Surrogate-model predictions for materials that may not exist

[ML-r2SCAN+rVV10] rhombohedral NaHF2(01-12) deposited on cubic LuNiSb(110), coincidence cell 2 (remark: this method failed a lab check): ideal work of separation (W_sep) = 0.78 J/m2
[ML-r2SCAN+rVV10] B27-TiB(210) deposited on zircon-type TbVO4(110) (remark: this method failed a lab check): ideal work of separation (W_sep) = 2.02 J/m2
[ML-r2SCAN+rVV10] cubic CsF(100) deposited on hexagonal SrAgP(0001), coincidence cell 3 (remark: this method failed a lab check): ideal work of separation (W_sep) = 0.65 J/m2
[ML-r2SCAN+rVV10] hexagonal MgTe(10-10) deposited on tetragonal CuGaTe2(110) (remark: this method failed a lab check): ideal work of separation (W_sep) = 0.41 J/m2
[ML-r2SCAN+rVV10] rhombohedral Al4C3(0001) deposited on rhombohedral ZnGeO3(0001) (remark: this method failed a lab check): ideal work of separation (W_sep) = 1.15 J/m2
[ML-r2SCAN+rVV10] P-4m2 AlInAs2(100) [zincblende (110)] on Fm-3m LaN(100) (remark: this method failed a lab check): ideal work of separation (W_sep) = 1.03 J/m2
[ML-r2SCAN+rVV10] tetragonal HfO2(100) deposited on 1:2 ordered perovskite Ba3MgNb2O9(11-20) (remark: this method failed a lab check): ideal work of separation (W_sep) = 1.75 J/m2
[ML-r2SCAN+rVV10] cubic CaO(100) deposited on trigonal BaMg2P2(0001) (remark: this method failed a lab check): ideal work of separation (W_sep) = 0.86 J/m2